TbCrMo5S8 (space group P1, triclinic), paired Tb-on-Cr and Cr-on-Tb antisites, charge: 0 by ML-r2SCAN => ΔE for site exchange of a nearby atom pair 2.07 eV
NaSbO3/BiLuO3 heterojunction grown on KNbO3(001) by an ML model of a dielectric-dependent hybrid + SOC (remark: this method failed a lab check) => barrier height for electrons going from the first layer to the second layer 2.44 eV
Ca2ScPt3Ga4 (space group P-4m2, tetragonal) by ML-r2SCAN => shear modulus 24.7 GPa
Ba8V4Au3N5O (space group P-4, tetragonal) by ML-r2SCAN => ħω_p 1.53 eV
YCo2Pd2 (001) surface (space group I4/mmm, tetragonal) by an ML model of the study of adsorption in HSE06 (starting from r²SCAN's structures) => H adsorption energy (HSE06) -0.58 eV
TaSO4·H2O (space group C2/c), at 300 K by ML-r²SCAN+U => lattice thermal conductivity κl in the absence of isotopic disorder 2.22 W m-1 K-1
HfZrN2IBr (space group P2, monoclinic), at T = 300 K by ML-r2SCAN => lattice thermal conductivity κl in the absence of isotopic disorder 6.2 W m-1 K-1
Zn4As2O (space group I-42d, tetragonal) by ML-r²SCAN+rVV10 => E_f -0.53 eV atom⁻¹